Rough figures, taken from calculations and perturbed at random

Q: What does approximate r2SCAN give for interstitial Na diffusion in InGaAs2 in P-4m2 (ordered zinc-blende, charge +1)?
A: The migration enthalpy (within the (0 0 1) plane) is 0.22 eV.

Task: estimate the approximate r2SCAN result for Ru(i) in the +1 charge state in ZrO2 (monoclinic, unpaired electrons: 1).
Answer: hopping barrier for long-range diffusion (within the (1 0 0) plane) 2.75 eV